Task: estimate the ML-r²SCAN shifted to the HSE06 gap result for Ca3Al2Ge4O14 (C2).
Answer: efficiency of an ideal solar cell 0.5 μm thick by direct absorption 0.0 %

Q: What does ML-r²SCAN shifted to the HSE06 gap give for BaCrHfO6 (Pc, #7)?
A: The efficiency of an ideal solar cell 0.5 μm thick by direct absorption is 3.8 %.

Task: estimate the ML-r²SCAN+rVV10 shifted to the HSE06 gap result for Sn3S2I2 (C2/m).
Answer: efficiency of an ideal solar cell 0.5 μm thick by direct absorption 24.3 %

Q: What does ML-r²SCAN+rVV10 shifted to the HSE06 gap give for Bi2GeO4 (C2/m, #12)?
A: The efficiency of an ideal solar cell 0.5 μm thick by direct absorption is 10.5 %.

Q: What does ML-r²SCAN+rVV10 shifted to the HSE06 gap give for Y2GeBr2 (P-3m1, #164)?
A: The efficiency of an ideal solar cell 0.5 μm thick by direct absorption is 8.6 %.

Task: estimate the ML-r²SCAN+rVV10 shifted to the HSE06 gap result for Cs3Rb2Ge5Br9Cl6 (Pc).
Answer: efficiency of an ideal solar cell 0.5 μm thick by direct absorption 16.5 %

Task: estimate the ML-r²SCAN+U shifted to the HSE06 gap result for BiHf2F11 (Ibam, #72).
Answer: efficiency of an ideal solar cell 0.5 μm thick by direct absorption 0.0 %

Q: What does ML-r²SCAN+rVV10 shifted to the HSE06 gap give for H7C2Br4N4O (P1, #1)?
A: The efficiency of an ideal solar cell 0.5 μm thick by direct absorption is 2.1 %.

Q: What does ML-r²SCAN+rVV10 shifted to the HSE06 gap give for arsenic pentafluoride (R-3c, #167)?
A: The efficiency of an ideal solar cell 0.5 μm thick by direct absorption is 0.0 %.

Task: estimate the ML-r²SCAN+rVV10 shifted to the HSE06 gap result for SnMoS4 (P-6m2, #187).
Answer: efficiency of an ideal solar cell 0.5 μm thick by direct absorption 17.0 %

Task: estimate the ML-r²SCAN shifted to the HSE06 gap + spin-orbit coupling result for NaLuPo2 (R-3m, #166).
Answer: efficiency of an ideal solar cell 0.5 μm thick by direct absorption 15.4 %

Task: estimate the ML-r²SCAN shifted to the HSE06 gap result for Ni2TaN3 (Cmc21, #36).
Answer: efficiency of an ideal solar cell 0.5 μm thick by direct absorption 16.2 %

Q: What does ML-r²SCAN+U+rVV10 shifted to the HSE06 gap give for CoPtGa2O6 (Pnnm)?
A: The efficiency of an ideal solar cell 0.5 μm thick by direct absorption is 3.5 %.

Q: What does ML-r²SCAN shifted to the HSE06 gap give for CsSc3F10 (Pmma, #51)?
A: The efficiency of an ideal solar cell 0.5 μm thick by direct absorption is 0.0 %.

Q: What does ML-r²SCAN shifted to the HSE06 gap give for Cs3Mg2NpSe6 (C2/m, #12)?
A: The efficiency of an ideal solar cell 0.5 μm thick by direct absorption is 25.5 %.

Q: What does ML-r²SCAN+U+rVV10 shifted to the HSE06 gap give for BaMoOCl4 (P-4m2, #115)?
A: The efficiency of an ideal solar cell 0.5 μm thick by direct absorption is 10.5 %.

Task: estimate the ML-r²SCAN shifted to the HSE06 gap result for Zn3In2O6 (R3m, #160).
Answer: efficiency of an ideal solar cell 0.5 μm thick by direct absorption 14.8 %

Task: estimate the ML-r²SCAN+rVV10 shifted to the HSE06 gap result for TlInCl2 (Amm2, #38).
Answer: efficiency of an ideal solar cell 0.5 μm thick by direct absorption 11.4 %

Q: What does ML-r²SCAN+rVV10 shifted to the HSE06 gap give for Li2SrPbBr6 (R3, #146)?
A: The efficiency of an ideal solar cell 0.5 μm thick by direct absorption is 0.0 %.

Q: What does ML-r²SCAN+rVV10 shifted to the HSE06 gap give for Sb2CuScSe5 (Cmc21)?
A: The efficiency of an ideal solar cell 0.5 μm thick by direct absorption is 23.7 %.

Task: estimate the ML-r²SCAN shifted to the HSE06 gap result for BaCaZnCuSe4O12 (C2/c, #15).
Answer: efficiency of an ideal solar cell 0.5 μm thick by direct absorption 0.1 %

Q: What does ML-r²SCAN+rVV10 shifted to the HSE06 gap give for Mg2BrCl3 (Pmm2, #25)?
A: The efficiency of an ideal solar cell 0.5 μm thick by direct absorption is 0.0 %.

Task: estimate the ML-r²SCAN+rVV10 shifted to the HSE06 gap result for B17H12O4 (P-1).
Answer: efficiency of an ideal solar cell 0.5 μm thick by direct absorption 0.3 %

Q: What does ML-r²SCAN+U shifted to the HSE06 gap give for Al2Si2SnC2O12 (P21/c, #14)?
A: The efficiency of an ideal solar cell 0.5 μm thick by direct absorption is 0.1 %.